Estimated by a model fitted to DFT

Compound	Space group	System	Theory	Result
cubic boron nitride	-	Co_i-Ti_B complex	estimated HSE06	binding energy (positive if they attract) (between neutral defects) 1.9 eV
monoclinic HZO	Pc	Sb_Zr-Al_Hf complex, chemically ordered alloy	ML-predicted HSE06	binding energy (positive if they attract) (Al_Hf(0) + Sb_Zr(+1) → Al_Hf–Sb_Zr(+1)) 0.21 eV
zinc oxide	-	Si_Zn-Ge_Zn complex	estimated HSE06	binding energy (positive if they attract) (Fermi level at mid-gap) -1.81 eV
zinc blende SiGe	-	S_Si-O_Si complex, chemically ordered alloy	ML-estimated HSE06	binding energy (positive if they attract) (O_Si(0) + S_Si(0) → O_Si–S_Si(0)) 1.17 eV
monoclinic zirconia	-	Mn_i-Hf_Zr complex	ML-estimated HSE06	binding energy (positive if they attract) (between neutral defects) 0.04 eV
tetragonal hafnium silicate	I4_1/amd	V_O-Ta_Hf complex	estimated HSE06	binding energy (positive if they attract) (Fermi level at mid-gap) 0.5 eV
low quartz (silica)	-	V_O-Cd_Si complex	surrogate HSE06	binding energy (positive if they attract) (Cd_Si(-2) + v_O(0) → Cd_Si–v_O(-2)) 1.24 eV
gallium nitride	-	H_i-Cr_i complex	estimated HSE06	binding energy (positive if they attract) (Cr_i(0) + H_i(+1) → Cr_i–H_i(+1)) 1.25 eV
alpha-alumina	R-3c	Cu_i-Ag_Al complex	estimated HSE06	binding energy (positive if they attract) (Ag_Al(-2) + Cu_i(+1) → Ag_Al–Cu_i(-1)) 1.32 eV
monoclinic HfO2	P21/c	Y on Hf's site next to interstitial vanadium (V, which isn't a vacancy)	ML-estimated HSE06	binding energy (positive if they attract) (Fermi level at the conduction band's bottom) -0.16 eV
diamond-cubic Ge	Fd-3m	vanadium (V, which isn't a vacancy) on Ge's site next to a vacancy of Ge	ML-HSE06	binding energy (positive if they attract) (vanadium_Ge(+1) + v_Ge(-2) → vanadium_Ge–v_Ge(-1)) 1.54 eV
wurtzite AlN	P63mc	As on Al's site next to Ga on Al's site	surrogate HSE06	binding energy (positive if they attract) (Fermi level at mid-gap) 0.01 eV
4H-silicon carbide	P6_3mc	Co_i-Te_Si complex	surrogate HSE06	binding energy (positive if they attract) (Te_Si(0) + Co_i(+1) → Te_Si–Co_i(+1)) 0.77 eV
rhombohedral perovskite lanthanum aluminate	-	Zr_La-Ti_La complex	surrogate HSE06	binding energy (positive if they attract) (Ti_La(-1) + Zr_La(0) → Ti_La–Zr_La(-1)) 0.27 eV
C-type yttrium oxide	-	Cl_i-Si_O complex	ML-predicted HSE06	binding energy (positive if they attract) (between neutral defects) 1.98 eV
cubic calcium fluoride	-	Ga_Ca-Cl_F complex	ML-estimated HSE06	binding energy (positive if they attract) (Fermi level at mid-gap) 1.16 eV
gallium antimonide	-	Sr_Ga-Be_Ga complex	surrogate HSE06	binding energy (positive if they attract) (between neutral defects) 0.17 eV
C	Fd-3m	Ge on C's site next to In on C's site	ML-estimated HSE06	binding energy (positive if they attract) (Ge_C(0) + In_C(+1) → Ge_C–In_C(+1)) 0.86 eV
2H-tungsten diselenide	-	Ni_W-B_W complex	ML-estimated HSE06	binding energy (positive if they attract) (between neutral defects) 0.35 eV
gallium arsenide	-	V_Ga-Li_Ga complex	ML-predicted HSE06	binding energy (positive if they attract) (Li_Ga(-2) + v_Ga(-1) → Li_Ga–v_Ga(-3)) -0.08 eV
2H-molybdenum disulfide	P6_3/mmc	K_i-Sn_Mo complex	ML-predicted HSE06	binding energy (positive if they attract) (between neutral defects) 1.72 eV
bixbyite In2O3	Ia-3	Ga on In's site next to La on In's site	ML-estimated HSE06	binding energy (positive if they attract) (Ga_In(0) + La_In(0) → Ga_In–La_In(0)) 0.16 eV
argutite (germanium dioxide)	-	Sr_Ge-Nb_Ge complex	ML-HSE06	binding energy (positive if they attract) (between neutral defects) 3.49 eV
beta-gallium oxide	C2/m	Be_i-Be_Ga complex	estimated HSE06	binding energy (positive if they attract) (Be_Ga(0) + Be_i(+2) → Be_Ga–Be_i(+2)) 0.66 eV
zinc blende ZnS	F-43m	complex formed by the vanadium interstitial and a C substitutional on S	estimated HSE06	binding energy (positive if they attract) (between neutral defects) 4.26 eV